Surrogate-model predictions

| Crystal | Functional | Remark | Interfacial work of separation [J/m^2] |
|---|---|---|---|
| ThRh3 (100)/AuSn (10-11) interface | ML-predicted r2SCAN+rVV10 | - | 3.5 |
| W2C (101)/SrF2 (110) interface | ML-predicted r2SCAN+rVV10 | this method failed a lab check: work of separation | 1.3 |
| antifluorite-structured Na2O (110)/Sr (111) interface | ML-predicted r2SCAN+rVV10 | this method failed a lab check: a work of adhesion's change between two substrates | 1 |
| RuAl (100)/MgIn2S4 (100) interface | ML-predicted r2SCAN+rVV10 | this method failed a lab check: work of separation | 2.9 |
| CoAl (110)/TaSb2 (10-1) interface | ML-predicted r2SCAN+rVV10 | - | 1.8 |
| Pna21 CdP2(100) on C2221 Y3TaO7(010) | ML-predicted r2SCAN+rVV10 | - | 0.7 |
| P63/mmc PtSn(10-10) on P63/mmc Lu(10-10) | ML-predicted r2SCAN+rVV10 | - | 3.3 |
| Cd (0001)/NiSi (001) interface | ML-predicted r2SCAN+rVV10 | - | 1.5 |
| Ti5Al2C3 (0001)/LaMg2 (111) interface | ML-predicted r2SCAN+rVV10 | - | 2.7 |
| Aem2 Bi2TeO5(100) on Pbam Bi2Al4O9(100) | ML-predicted r2SCAN+rVV10 | - | 0.2 |
| GaSb (110)/InAs (110) interface | ML-predicted r2SCAN+rVV10 | - | 1.4 |
| Ge (100)/Ba2ZnO3 (001) interface | ML-predicted r2SCAN+rVV10 | - | 1.2 |
| HfB2 (10-11)/MgF2 (100) interface | ML-predicted r2SCAN+rVV10 | this method failed a lab check: work of separation | 1.4 |
| TaO2 (100)/TiH2 (112) interface | ML-predicted r2SCAN+rVV10 | - | 1.4 |
| Au (110)/CoSn2 (110) interface | ML-predicted r2SCAN+rVV10 | - | 2.2 |
| MoGe2 (001)/YPO4 (100) interface | ML-predicted r2SCAN+rVV10 | this method failed a lab check: work of separation | 1.2 |